# Estimates from a network trained on simulations for possibly hypothetical materials

According to ML-HSE06 + spin-orbit coupling, the junction between Ga$_{0.1875}$Al$_{0.8125}$As and MgSe$_{0.125}$S$_{0.875}$, strained to GaAs (110) (remark: this method failed a lab check) has a valence-band edge of Al$_{0.8125}$Ga$_{0.1875}$As above that of MgS$_{0.875}$Se$_{0.125}$ of 2.2 eV.
At the ML model of the study of a defect (r2SCAN, against HSE06's band edges, with one trapped carrier's self-interaction removed) level, Au incorporated on the Zr sublattice (AuZr) in Zr$_3$O$_3$N$_2$ (Cmcm) (remark: further charges may be stable) shows a defect formation energy at mid-gap under the most favorable growth conditions of 5.1 eV.
According to ML-r²SCAN, TiOs on BeTe(001) has an energy per unit interface area of 1.5 J/m².
At the ML-r²SCAN level, Cs$_2$P$_2$Se$_6$ (Immm) shows an ε$_∞$ (r2SCAN) of 4.6.
According to ML-r²SCAN, Ca$_2$GeO$_4$ (P$\bar{3}$m1) (temperature: 300) has a κ$_L$ (avg., isotopically pure, 300 K, r2SCAN-BTE) of 5 W/(m K).
At the ML-r²SCAN level, Zn$_3$Si$_4$ (R$\bar{3}$) shows a plasma energy of 4.6 eV.
According to ML-HSE06, hexagonal DyInO$_3$ has a total (electronic + ionic) dielectric constant of 12.
According to ML-HSE06, a (110) slab of Li$_2$MoOF$_5$ (Cm) (from the bulk band edges) has an IP of 7.7 eV.